Surrogate-model predictions

ML-estimated HSE06 predicts that Zn on Ge's site next to interstitial H in rutile GeO2 has a neutral complex dissociation energy of 3.93 eV.